Pb4MnSb3O13 (Cm) / ML-r2SCAN+U (remark: without LO-TO splitting) / highest phonon wavenumber at q = 0 (without LO–TO splitting): 757 cm^-1
Na2Ag2ThS4 (C2/m) / ML-HSE06 / predicted E_g: 2.46 eV
Li9TaSb2Se8O4 (R3), interstitial Li / ML-r2SCAN with HSE06 band edges (remark: further charges may be stable) / donor level (+1/0) above E_v: 2.27 eV
cubic V3Ge(110)/orthorhombic Y3TaO7(010) interface, lattice match 3 / ML-r2SCAN+rVV10 with HSE06 band edges (remark: this method failed a lab check) / n-SBH: 0.95 eV
crystalline HfAlN2/ZrO2 gate stack / ML-r2SCAN (remark: a learned potential made the glass) / rigid work of separation: 3.55 J m-2
(10-10) Ce3AlVS7 surface (P63) / ML-r2SCAN+D4 / VBM depth below vacuum: 4.26 eV
CsHoCdTe3 (Cmcm), Te vacancy / ML-r2SCAN+rVV10 with HSE06 band edges (remark: further charges may be stable; 4f levels left out) / donor level (+1/0) above E_v: 0.55 eV
(010) Gd3InO6 surface (Cmc21) / ML-r2SCAN+rVV10 / VBM depth below vacuum: 5.91 eV
La6NiAg6Sb3 (P3m1), (10-12) surface / ML-RPBE / DFT-RPBE adsorption energy E_ads of H: -0.61 eV
Ga3AlO6 (P-1), Mg on Al's site / ML-DD-RSH-CAM (remark: further charges may be stable) / acceptor level (0/−1) above E_v: 1.96 eV
trigonal MgCl2(0001) grown on hexagonal MgTe(10-10) / ML-r2SCAN+rVV10 with HSE06 band edges / valence band offset ΔE_v (positive if lower in MgTe): -3.09 eV
Ce2OsSi3 (I-4m2) / ML-r2SCAN / ħω_p: 1.48 eV
Ru3Sn3Bi4 (P4/m) / ML-r2SCAN / shear modulus of elasticity: 39.8 GPa
amorphous As15Te7Ga53Se25 / an ML model of a learned potential / mass per unit volume: 4.81 g/cm3
(110) La2MnIrN4 surface (Pnma) / ML-r2SCAN / E_vac − E_F: 3.23 eV
a-SiO2/a-HfO2 interface with Cs–C oxide interlayer (cation ratio 75:25) / ML-r2SCAN (remark: a learned potential made the glass; this method failed a lab check; the HfO2 is largely crystalline) / Vth change: -1.973 V